Ni2Mn3O8 (space group C2/m) was studied in ML-r²SCAN+U, where its mean phonon frequency equals 416 cm-1.
Cu2MgGeTe4 (space group I-42m) was studied in ML-r²SCAN, where its mean phonon frequency equals 136 cm-1.
Within ML-r²SCAN, Cs3VO(CO3)(O2)2 (space group Cm) is found to have a mean phonon frequency of 396 cm-1.
NdBi3(BO3)4 (space group R32) was studied in ML-r²SCAN+U, where its mean phonon frequency equals 474 cm-1.
Within ML-r²SCAN+rVV10, Ca2AgAs (space group Fm-3m) is found to have a mean phonon frequency of 122 cm-1.
NiAlTeO6 (space group P42nm) was studied in ML-r²SCAN+U, where its mean phonon frequency equals 436 cm-1.
Within ML-r²SCAN, Mo5GeB2 (space group I4/mcm) is found to have a mean phonon frequency of 268 cm-1.
Within ML-r²SCAN, Tm3As (space group I-4) is found to have a mean phonon frequency of 108 cm-1.
Within ML-r²SCAN, MgHg3As16 (space group P21) is found to have a mean phonon frequency of 145 cm-1.
Within ML-r²SCAN, Sb3AsO6 (space group Pc) is found to have a mean phonon frequency of 317 cm-1.
Within ML-r²SCAN, MgSi2O5 (space group Pnna) is found to have a mean phonon frequency of 525 cm-1.
Within ML-r²SCAN, Ca8Mg3Rh (space group P6/mmm) is found to have a mean phonon frequency of 132 cm-1.
Ba3RaIrO6 (space group Cm) was studied in ML-r²SCAN, where its mean phonon frequency equals 235 cm-1.
Within ML-r²SCAN, CuNiF6 (space group R-3) is found to have a mean phonon frequency of 307 cm-1.
Within ML-r²SCAN, Mg2Cu6P5 (space group I4/mmm) is found to have a mean phonon frequency of 194 cm-1.
Ca3Pd2O7 (space group I4/mmm) was studied in ML-r²SCAN+U, where its mean phonon frequency equals 327 cm-1.
Within ML-r²SCAN, LaYNiIrRh2 (space group P-3m1) is found to have a mean phonon frequency of 131 cm-1.
V5ZnB2 (space group I4/mcm) was studied in ML-r²SCAN, where its mean phonon frequency equals 327 cm-1.
TlYS2 (space group R3) was studied in ML-r²SCAN+rVV10, where its mean phonon frequency equals 148 cm-1.
Within ML-r²SCAN, Al4As2Se3 (space group P42/mcm) is found to have a mean phonon frequency of 219 cm-1.
Ca2AlV3O10 (space group P-1) was studied in ML-r²SCAN+U, where its mean phonon frequency equals 395 cm-1.
Within ML-r²SCAN, Ag2ZnGeS4 (space group I-42m) is found to have a mean phonon frequency of 189 cm-1.
Within ML-r²SCAN, AgCaSbO4 (space group I-4) is found to have a mean phonon frequency of 308 cm-1.
Within ML-r²SCAN, Ca3Cu2Zn2P4 (space group P-3m1) is found to have a mean phonon frequency of 194 cm-1.